non-crystalline Si₀.₇₆Nb₀.₁₂Mg₀.₁₂O₀.₆₃N₀.₈₇ / ML-r2SCAN (remark: a learned potential made the glass) / dielectric constant κ (static) 9.3
Co4Zn3B in P4/mmm, (103) surface / ML-PBEsol / E_vac − E_F 4.73 eV
S₁₇TeZr₆ in Pm / ML-QSGW / predicted band-gap energy 1.76 eV
Sr6Mg2Zn in P-31m / ML-r2SCAN / ΔE_f -0.02 eV per atom
Fe₃O₁₂Sr₂TeV in P2₁ / ML-HSE06 / high-frequency relative permittivity 4.16
GeNb₂O₆ in R3m / ML-r2SCAN (remark: without LO-TO splitting) / ω_max(Γ) 938 1/cm
BaFeLaO₆Sn in P2₁ / ML-r2SCAN+U (remark: without LO-TO splitting) / ω_max(Γ) 712 1/cm
CuHfNiSc in R3m / ML-r2SCAN / plasma frequency 3.55 eV
BiIr₅Pt₂Sn₅ in P-1 / ML-r2SCAN / ΔE_f -0.25 eV per atom
Ba₂Ge₃Zn₆ in P-62m / ML-r2SCAN / ΔE_f -0.34 eV per atom
non-crystalline TeO₂–Al₂O₃–SrO–HfO₂ (47 mol% TeO₂, 20.5 mol% Al₂O₃, 20.5 mol% SrO, 12 mol% HfO₂) / ML-r2SCAN with HSE06's shift (remark: a learned potential made the glass; this method failed a lab check) / predicted E_g (Tauc) 4.04 eV
Mg₃Y₄ in I4/mmm, (001)-oriented surface / ML-r2SCAN / E_vac − E_F 3.08 eV